Estimated by a model fitted to DFT

W(110) on MgSiN2(100) (β-NaFeO2 structure)
functional: ML-r2SCAN+rVV10
remark: this method failed its lab check
interfacial cleavage energy: 2.58 J/m²

YGa2(0001)/Au(110) stack
functional: ML-r2SCAN+rVV10
work of separation (WoS): 3.21 J/m²

AuSn(10-11)/triclinic HfZrO4(110) [baddeleyite (110)] stack
functional: ML-r2SCAN+rVV10
remark: this method failed a lab check: work of separation
work of separation (WoS): 0.89 J/m²

SrO(100)/CaTiO3(001) stack
functional: ML-r2SCAN+rVV10
work of separation (WoS): 0.69 J/m²

α-W(111)/YB12(100) stack
functional: ML-r2SCAN+rVV10
work of separation (WoS): 5.22 J/m²

CuTe(001)/PbF2(110) stack
functional: ML-r2SCAN+rVV10
remark: this method failed a lab check: work of separation
work of separation (WoS): 0.24 J/m²

Hf(0001)/rhombohedral LaAlO3(01-12) stack
functional: ML-r2SCAN+rVV10
remark: this method failed a lab check: work of separation
work of separation (WoS): 2.1 J/m²

LiCoO2(10-14)/Ca2Sn(001) stack
functional: ML-r2SCAN+rVV10
work of separation (WoS): 1.35 J/m²

RuO2(110)/FeSi(100) stack
functional: ML-r2SCAN+rVV10
remark: this method failed a lab check: work of separation
work of separation (WoS): 2.92 J/m²

P6322 Ni3N(0001) on F-43m CdTe(111)A
functional: ML-r2SCAN+rVV10
remark: this method failed a lab check: work of separation
work of separation (WoS): 1.77 J/m²

AlO2H(100)/Pb2O3(10-1) stack
functional: ML-r2SCAN+rVV10
work of separation (WoS): 0.76 J/m²

Pnma SrRuO3(010) on Fd-3m LaRu2(100)
functional: ML-r2SCAN+rVV10
work of separation (WoS): 4.16 J/m²

ZnAl2O4(111)/LaGaO3(110) stack
functional: ML-r2SCAN+rVV10
work of separation (WoS): 2.96 J/m²

PrB6(111)/SrSn(001) stack
functional: ML-r2SCAN+rVV10
work of separation (WoS): 0.92 J/m²

Co2FeGa(100)/Li(100) stack
functional: ML-r2SCAN+rVV10
work of separation (WoS): 2.45 J/m²

Ti5Al2C3(0001)/HfW2(100) stack
functional: ML-r2SCAN+rVV10
work of separation (WoS): 4.32 J/m²